All values below are estimates from a machine-learned model of what the named method would give, not calculations or measurements. Some random noise has been added.

Here the relaxed separation work (lower of the values for leaving the impurity on the film or on the substrate) for Bi(0001) deposited over Mg at a dose of 3.2e14 cm^-2 on Mo-ended rhombohedral MoB2-type MoB2(0001) (remark: this method has passed no lab check, and failed one on pairs that react) is given by estimated r2SCAN+rVV10 as 2.2 J/m².
The entry for the Sr(001)/Ti-ended aluminium diboride-type TiB2(0001) interface after the addition of 1 ML of N (remark: this method has passed no lab check, and failed one on pairs that react) records the estimated r2SCAN+rVV10 interfacial work of separation (both surfaces relaxed, impurity retained by the one that binds it more strongly) as about 1.6 J/m².
Using estimated r2SCAN+rVV10, we find that the interfacial work of separation for the Ni(111)/Ta-ended ε-TaN-type TaN(0001) boundary decorated with 1.3e15 O atoms per square centimetre (remark: this method has passed no lab check, and failed one on pairs that react) is 1.0 J/m2.
According to estimated r2SCAN, the work of adhesion (energy per area to part the interface into relaxed surfaces, leaving the impurity where the energy is lower) for the W(110)/LaAlO3(11-20) (rhombohedral perovskite structure) boundary decorated with 7.4 Cl atoms per square nanometre (remark: not checked against measurements) equals about 0.0 J/m².
As for monazite-type LaPO4(010) covered first with Cr at 0.92 monolayer coverage and then with Rh(001) (remark: this method failed a lab check: a work of adhesion's change between two substrates), the relaxed separation work with estimated r2SCAN+rVV10 comes out at 1.33 J/m².
Estimated r2SCAN puts the work of separation after relaxation for the NiAl(110)/rutile-type MgF2(110) junction incorporating 1.1e15 atoms/cm² of O (remark: not checked against measurements) at 0.4 J/m².
The impurity-modified work of separation that estimated r2SCAN assigns to baddeleyite-type ZrO2(-111) covered first with 12.0 atoms/nm² of Al and then with Ag(111) (remark: not checked against measurements) is 0.8 J/m2.
This section concerns a layer of Y(0001) on a substrate of β-YF3-type YF3(010) with 10.8 atoms/nm² of S sandwiched between them (remark: this method failed a lab check: a work of adhesion's change between two substrates), whose interfacial work of separation in estimated r2SCAN+rVV10 is 0.39 J/m².
Turning to Pd(001) on rutile-type SnO2(101) with 3.7 atoms/nm² of C between them (remark: this method failed a lab check: a work of adhesion's change between two substrates), the estimated r2SCAN+rVV10 interfacial work of separation amounts to 1.5 J/m².
Next is the NiAl(110)-on-rock salt-type TiC(110) interface carrying 7.6e14 atoms/cm² of S (remark: this method has passed no lab check, and failed one on pairs that react), where estimated r2SCAN+rVV10 puts the impurity-modified work of separation at 0.9 J/m².
For Nb(110)/rock salt-type MgO(001) with 8.5e14 C atoms per square centimetre between film and substrate (remark: this method failed a lab check: a work of adhesion's change between two substrates), the relaxed work of adhesion at the estimated r2SCAN+rVV10 level of theory is 0.87 J/m².
Estimated r2SCAN+rVV10 impurity-modified work of separation for an interface holding Cl at a coverage of 3/4 ML between V(110) and NiSi2(110) (fluorite structure) (remark: this method has passed no lab check, and failed one on pairs that react): about 0.4 J/m2.
